ML-DFT-r2SCAN gives the (001) face of calcium titanium oxide Ca2TiO4 in Imma a surface energy of 0.9 J/m².
ML-DFT-HSE06 gives Pm on the Cu site (Pm_Cu) in BaCuSF in P4/nmm (remark: further charges may be stable; 4f levels left out) a transition level above valence band (+1/0) of 2.0 eV.
ML-DFT-PBEsol gives the niobium rhodium carbide Nb2RhC in R-3m a bulk modulus of 242 GPa.
ML-DFT-r2SCAN gives Ga2AsSb(001) contacted by V3B2 an interface energy of 1.5 J/m².
ML-HSE06 + spin-orbit coupling predicts that InAs0.6875P0.3125/AlAs0.625Sb0.375 on AlAs0.75Sb0.25(001) (remark: this method failed a lab check) has a hole barrier from the first layer into the second of 0.1 eV.
ML-DFT-r2SCAN gives Hf6NiRu5 intermetallic in Immm a predicted band gap of 0.0 eV.
ML-r2SCAN+rVV10 predicts that La2O3 in Ia-3 has a predicted band gap of 3.9 eV.
ML-HSE06 + spin-orbit coupling gives the junction between GaN and In0.25Al0.5Ga0.25N (substrate: Al0.375Ga0.625N(10−10)) (remark: this method failed a lab check) a hole barrier from the first layer into the second of 0.1 eV.
ML-HSE06 + spin-orbit coupling predicts that the junction between Ga0.625In0.375As and Al0.1875In0.8125As (substrate: InP(001)) (remark: this method failed a lab check) has a hole barrier from the first layer into the second of 0.1 eV.
ML-r2SCAN+rVV10 gives Cu2AsPS4 (010) in Pmn21 an ionization energy of 5.2 eV.
ML-r2SCAN+rVV10 predicts that K2CaCe2SiAu2S9 in Cmcm has a bulk modulus of 40 GPa.
ML-r2SCAN+rVV10 predicts that non-crystalline As-Se-S (35 at.% Se and 25 at.% S, balance As) (remark: a learned potential made the glass) has a Young's modulus of 15 GPa.
ML-HSE06 + spin-orbit coupling predicts that the junction between In0.875Ga0.125As0.4375P0.5625 and Cd0.3125Zn0.6875Se (substrate: InP(001)) (remark: this method failed a lab check) has a hole barrier from the first layer into the second of 0.6 eV.
ML-r2SCAN, quasi-harmonic to first order gives the bismuth lanthanum oxide Bi2La4O9 in Pbam a mean linear thermal expansion at 300 K by r2SCAN of 6 10⁻⁶/K.
ML-G0W0 with spin-orbit coupling predicts that the strontium calcium magnesium fluoride SrCa2MgF8 in P2/m has a predicted band gap of 11.1 eV.
ML-DFT-r2SCAN gives the (001) face of barium magnesium nitride BaMg2N2 in I4/mmm a surface energy of 0.8 J/m².
ML-r2SCAN+rVV10 predicts that two-layer TiMoSO6 (remark: this method failed a lab check) has a work of separation of 0.39 J/m².
ML-r2SCAN+rVV10 with HSE06 band edges gives P63/mmc C(0001) on Fm-3m CaO(100), fit 2 (remark: this method failed a lab check) an electron barrier of 4.4 eV.
ML-DFT-r2SCAN predicts that an Au3Sr electrode on a-Al2O3 (remark: a learned potential made the glass) has a unrelaxed work of separation of 1.3 J/m².
ML-r2SCAN+rVV10 predicts that non-crystalline SiN0.818 (density 2.510 g/cm³) (remark: a learned potential made the glass) has a formation energy of -0.7 eV/atom.
ML-r2SCAN+rVV10 with HSE06 band edges predicts that TbNiSb(100) grown on RbYS2(10-14), coincidence cell 2 (remark: 4f levels left out) has a valence offset (film less substrate) of 2.6 eV.
ML-DD-RSH-CAM with spin-orbit coupling gives the sodium cadmium indium sulfide NaCd2InS4 in I-42m a predicted band gap of 3.3 eV.
ML-HSE06 + spin-orbit coupling gives the junction between Ga0.4375Al0.5625Sb and Hg0.3125Cd0.6875S0.3125Se0.6875 (substrate: In0.375Al0.625Sb(001)) (remark: this method failed a lab check) a hole barrier from the first layer into the second of 0.9 eV.
ML-DFT-r2SCAN predicts that a CoBa electrode on a-ZrO2, with 2 interfacial O atoms per nm² (remark: a learned potential made the glass) has a unrelaxed work of separation of 2.6 J/m².
ML-r2SCAN+rVV10 predicts that non-crystalline silicon zirconium boron oxide (Zr/(Si+Zr+B) = 0.14, B/(Si+Zr+B) = 0.12) (remark: a learned potential made the glass) has a Young's modulus of 60 GPa.
ML-DFT-r2SCAN predicts that zinc dissolved at low concentration in face-centered cubic Ag has a heat of solution from its element of -0.1 eV.
an ML model of a dielectric-dependent hybrid + spin-orbit coupling predicts that the junction between β-AlGaO3 and β-Al0.5In0.25Ga1.25O3 (substrate: β-Al0.25Ga1.75O3(−201)) (remark: this method failed a lab check) has an electron barrier from the first layer into the second of -0.6 eV.
ML-DFT-r2SCAN predicts that ordered Mg0.2Cd0.8Te0.2S0.8 in C2/c has a static dielectric constant of 9.
ML-DFT-r2SCAN predicts that Hf5Al3B in P63/mcm has a predicted band gap of 0.0 eV.
ML-DFT-r2SCAN predicts that PbZn7(O2)8 in R-3 has a bulk modulus of 159 GPa.
ML-DFT-r2SCAN gives Zr2MnSiPt2Sb3 in Imm2 a formation energy of -0.8 eV per atom.
ML-DFT-r2SCAN predicts that Rb2YAsSe2S2 in R-3m has an electronic permittivity by r2SCAN of 6.9.